Estimated by a model fitted to DFT

When Be at a site normally held by Zn directly beside the Zn monovacancy in wurtzite ZnO is calculated with ML-predicted HSE06, the binding energy (positive if they attract) (between neutral defects) is 0.49 eV.

We ran ML-predicted HSE06 on Cd on Si's site next to interstitial N in α-quartz SiO2 [P3221] (remark: shallow levels aren't counted) and found that its thermodynamic charge transition level (0/-1) from the valence band is 2.6 eV.

We ran surrogate HSE06 on a nearest-neighbor pair of interstitial Cl and Zn in place of one Si atom in diamond cubic Si and found that its energy gain upon Zn_Si(-2) + Cl_i(+1) → Zn_Si–Cl_i(-1) is 1.51 eV.

When vacancy-assisted As on O sites (with V_O) with charge +3 in polar orthorhombic HfO2 is calculated with ML-estimated r2SCAN, the migration barrier is 1.89 eV.

When O migration by the vacancy mechanism in C [Fd-3m] (diamond-cubic, on C's site, paired with a vacancy of C, charge 0) is calculated with ML-HSE06, the diffusion barrier is 6.7 eV.

When Mg on Zn's site next to Ta on In's site in InGaZnO4 [P2/m] (an ordered alloy) is calculated with estimated HSE06, the pair binding energy (Mg_Zn(0) + Ta_In(+2) → Mg_Zn–Ta_In(+2)) is 0.06 eV.

When the nearest-neighbour configuration of the V_P defect and an extra Cu atom between lattice sites in zinc-blende InP is calculated with ML-predicted HSE06, the charge-conserving binding energy for v_P(+1) + Cu_i(+1) → v_P–Cu_i(+2) is 0.41 eV.

We ran ML-HSE06 on the As-on-Ga substitution next to a vacant As site in zinc-blende GaAs (remark: shallow levels aren't counted) and found that its transition level below conduction band (+1/0) is 0.45 eV.

When the 1NN complex of substitutional Cl on the O site with the Sn_Ge substitutional defect in quartz-type GeO2 is calculated with ML-predicted HSE06 (remark: shallow levels aren't counted), the +1/0 thermodynamic level below the CBM is 0.72 eV.

We ran estimated HSE06 on F at an interstitial site directly beside S at a site normally held by N in wurtzite GaN and found that its pair binding energy at total charge 0 is 0.67 eV.

We ran ML-predicted r2SCAN on Ti(i) [+2] in YOF (rhombohedral) and found that its rate-limiting migration barrier is 1.76 eV.

When Al occupying one N site and substitutional Nb on the Al site side by side in wurtzite AlN [P63mc] is calculated with ML-HSE06, the defect-pair binding energy for Al_N(-2) + Nb_Al(0) → Al_N–Nb_Al(-2) is 1.94 eV.

We ran ML-estimated HSE06 on a nearest-neighbor pair of Nb substituting for Si and an Al_Si substitution in beta-Si3N4 (remark: shallow levels aren't counted) and found that its 0/-1 thermodynamic level (from VBM) is 3.79 eV.

When an extra, interstitial fluorine atom beside carbon substituting for aluminum in rhombohedral LaAlO3 is calculated with ML-estimated HSE06, the binding energy for C_Al(+2) + F_i(0) → C_Al–F_i(+2) is 1.06 eV.

When the +6 state of mobile interstitial Se in bixbyite Y2O3 is calculated with surrogate HSE06, the long-range migration barrier is 2.69 eV.

When Ti in interstitial configuration in charge state +4 in wurtzite BeO is calculated with estimated r2SCAN, the diffusion barrier is 2.48 eV.

When a complex of Mg substituting for Hf and a vacant Hf site in HfZrO4 [Pc] (an ordered alloy) is calculated with ML-predicted HSE06, the complex binding energy for total charge 0 is 1.62 eV.

When F_Ir with a neighbouring V_Ir in Ir (fcc) is calculated with ML-estimated r2SCAN, the kinetic barrier to long-range diffusion is 1.32 eV.

We ran ML-estimated HSE06 on a Ge_B substitution paired with a V_N vacancy in bulk hexagonal BN (remark: shallow levels aren't counted) and found that its CBM-referenced depth of ε(-1/-2) is 0.24 eV.

We ran surrogate DFT-HSE06 on vanadium (V, which isn't a vacancy) on Si's site next to interstitial Si in 4H-SiC [P63mc] and found that its binding energy E$_{b}$ ($\mathrm{vanadium_{Si}}^{0}$ + $\mathrm{Si_{i}}^{2+}$ → ($\mathrm{vanadium_{Si}}$–$\mathrm{Si_{i}}$)$^{2+}$, > 0 is attractive) is 1.42 eV.

When substitutional C on the Se sublattice paired with P at a Se site in zinc-blende ZnSe [F-43m] is calculated with ML-estimated HSE06, the energy lowering upon pairing, C_Se(-2) + P_Se(-1) → C_Se–P_Se(-3) is -0.49 eV.

We ran ML-HSE on Si on Ga's site next to interstitial vanadium (V, which isn't a vacancy) in zinc-blende GaP [F-43m] and found that its binding energy (neutral defects, energy released on pairing) is 0.42 eV.

We ran estimated HSE06 on a complex of a Ga_Zr substitution and an In atom occupying a Zr site in monoclinic ZrO2 and found that its neutral-state association energy is 1.36 eV.

We ran estimated HSE06 on an interstitial Co atom as a nearest neighbour of one Mg atom in place of a host Ti atom in tetragonal SrTiO3 and found that its charge-conserving binding energy for Mg_Ti(-2) + Co_i(0) → Mg_Ti–Co_i(-2) is 0.25 eV.